These calculated values have been blurred a little, so none is exact

We ran approximate HSE06 hybrid DFT on the magnesium–calcium complex (MgHf–CaHf) in m-HfO₂ (remark: Ca_Hf–Mg_Hf(-4) may not be converged) and found that its pairing energy for (Ca_Hf-Mg_Hf)′′′′ formed from Ca_Hf′′ + Mg_Hf′′ (isolated defects minus complex) is -0.36 eV.